All results below come from a machine-learned surrogate that estimates what the named method would give; none is a calculation or measurement. Some random noise has been added.

This section concerns interstitial Cr next to interstitial Nb in diamond cubic Si (Fd-3m), whose pairing energy for neutral pair from neutral constituents (> 0 is attractive) in ML-predicted HSE06 hybrid DFT is about 0.8 eV.
ML-predicted r2SCAN+rVV10 puts the relaxed separation work (lower of the values for leaving the impurity on the film or on the substrate) for Pt(001)/wolframite-structured InTaO$_4$(010) with 7.0e14 atoms/cm² of B between film and substrate (remark: this method failed a lab check: a work of adhesion's change between two substrates) at about 2.2 J m-2.
In the ML-predicted HSE06 hybrid DFT description of Li_Zn-Al_i in cubic ZnTe (F-43m), the Eb (neutral defects, energy cost of separating the pair) is 2.54 eV.
The binding energy (energy released on pairing) for neutral pair from neutral constituents for the N–Cu complex (N_{Si}–Cuᵢ) in zincblende Si₀.₅Ge₀.₅ (an ordered alloy), according to ML-predicted HSE06 hybrid DFT, is about 0.9 eV.
If you need the dopant segregation energy (positive if the dopant prefers the semiconductor interior to every interface site) for substitutional Sn on the Ge site located at the Ge(100)/PtGe$_2$ (CaCl2 type) boundary (remark: an idealized interface), ML-predicted r2SCAN meta-GGA gives -0.3 eV.
The ML-predicted r2SCAN+rVV10 value of the relaxed adhesion energy (work per area to split the interface, minimized over which surface keeps the impurity) for the Ir(111)-on-β-YF3-structured YF$_3$(111) interface carrying 8.4 atoms/nm² of H (remark: this method failed a lab check: a work of adhesion's change between two substrates) is 0.6 J m-2.
Going by ML-predicted HSE06 hybrid DFT, the Eb for neutral defects (positive means attraction) for Mo on C's site next to N on C's site in C (Fd-3m) should be 5.1 eV.
Based on ML-predicted r2SCAN+rVV10, the relaxed adhesion energy (work per area to split the interface, minimized over which surface keeps the impurity) for bixbyite-structured Sc$_2$O$_3$(110) covered first with F at 1/4 monolayer coverage and then with Mo(110) (remark: this method failed a lab check: a work of adhesion's change between two substrates) is estimated at about 1.6 J m-2.
[ML-predicted HSE06 hybrid DFT] The E_bind (energy released on pairing) for neutral pair from neutral constituents for the (Cu(i)–Zr(i)) defect complex in zirconium(IV) silicate (ZrSiO4) (I41/amd) is -0.58 eV.
For HfO$_2$(-111) (baddeleyite type) coated with Sb(0001), with 13.7 Al atoms per square nanometre at the boundary (remark: not checked against measurements), we find the ML-predicted r2SCAN meta-GGA impurity-modified work of separation to be 0.7 J m-2.
Modelling the complex formed by a hydrogen interstitial and a vacancy on the silicon sublattice in orthorhombic Si<sub>2</sub>N<sub>2</sub>O (disilicon dinitride oxide) (Cmc2<sub>1</sub>, no. 36) with ML-predicted HSE06 hybrid DFT, one finds that the binding energy (positive if they attract) (between neutral defects) is 6.25 eV.
ML-predicted r2SCAN meta-GGA predicts the interface segregation energy (referenced to the dopant inside the semiconductor, negative if the best interface site attracts it) for a single Ti interstitial at the plane of contact between PdGa and Si(111) (remark: an idealized interface) to be about -1.94 eV.
In the ML-predicted r2SCAN meta-GGA description of Al occupying one Si site at the interface of TaSn$_2$ on SiGe(100) (remark: an idealized interface), the interface segregation energy is -0.8 eV.
Modelling the As-Te pair (AsO–TeO) in monoclinic ZrO₂ with ML-predicted HSE06 hybrid DFT, one finds that the pair binding energy (neutral defects, energy released on pairing) is about 0.8 eV.
